Values estimated by a neural network for possibly hypothetical materials (not first-principles results):

Tl2Zn(SO4)2·6H2O (P21/c) by ML-r²SCAN => effective hole mass 6 m₀
ScTaBC (Cmcm, orthorhombic), (010) face by ML-RPBE => O adsorption energy (RPBE) -1.5 eV
InAs/In<sub>0.9375</sub>Al<sub>0.0625</sub>As<sub>0.5</sub>Sb<sub>0.5</sub> heterojunction grown on GaSb(110) by ML-HSE06 + SOC (remark: this method failed a lab check) => CBO (second layer − the first layer) 0.5 eV
Ca3Hf5Cr2P10 (C2/m) by ML-r²SCAN => shear modulus μ 66 GPa
LiLa<sub>4</sub>PdO<sub>8</sub> (Cmmm, orthorhombic) by ML-r²SCAN => formation enthalpy -3.0 eV/atom
Na<sub>2</sub>ThUN<sub>4</sub> (P2/m, monoclinic) by ML-r²SCAN => estimated band gap 1.4 eV
crystalline Hf3IrTa4 on amorphous Al2O3 by ML-r²SCAN (remark: a learned potential made the glass; this method failed a lab check) => Φ<sub>m</sub>,eff 3.8 eV
NbCr<sub>2</sub> on β-Ga<sub>2</sub>O<sub>3</sub>(001) by ML-r²SCAN => interfacial energy σ -0.2 J/m^2
Y9Ti3Ir4N4 (Pm-3m) by ML-r²SCAN => estimated band gap 0.0 eV
Cs<sub>3</sub>KAu<sub>2</sub>O (Immm, orthorhombic) by ML-r²SCAN => effective hole mass 1.4 m₀
Hf<sub>4</sub>Zn<sub>2</sub>Ga<sub>7</sub>Ag (I4/mmm, tetragonal), Zn_Hf–Hf_Zn double antisite, charge: 0 by ML-r²SCAN => antisite pair formation energy (nearby sites) 1.4 eV
Sr3BiTe4 (I4/mmm) by ML-GW (G0W0@HSE06) => estimated band gap 0.4 eV
RbPrPtF<sub>9</sub> (C2, monoclinic), interstitial Pr (Pr<sub>i</sub>) by ML-DD-RSH-CAM (remark: further charges may be stable; 4f levels left out) => (0/-) CTL above the VBM 4.7 eV
HfTl on amorphous HfO2 with 2 O/nm² between them by ML-r²SCAN (remark: a learned potential made the glass) => work of separation W<sub>sep</sub> without relaxation 2.9 J/m^2
ScGe on GaSb(001) by ML-r²SCAN with HSE06 band edges (remark: this method failed a lab check) => n-type barrier height 0.2 eV
Ag<sub>2</sub>Rh<sub>8</sub>Ge (P4/mmm, tetragonal) by ML-r²SCAN => compression modulus 204 GPa